Estimates, from a fitted model

Table. ML-estimated work function φ [eV].
PRbSe$_{10}$Ta$_2$ = 4.93
MnTe$_4$Tm$_2$ = 4.53
K$_5$Si$_2$Y = 2.16
ordered Sr$_{0.875}$Ca$_{0.125}$Se = 3.76
La$_{0.06}$Nd$_{0.94}$ = 3.15
CeV3 = 3.17
BaB4 = 2.82
HfI$_2$ = 3.74
Rh$_5$Zr$_3$ = 3.93
Ca6CePb3 = 2.96
RbTi3CdS3N3 (P21/c) = 3.97
EuPd = 2.90
O$_5$Pb$_3$Sn = 4.79
CaFMgS = 3.37
GdO6 = 5.27
SiNiAs2O8 = 6.27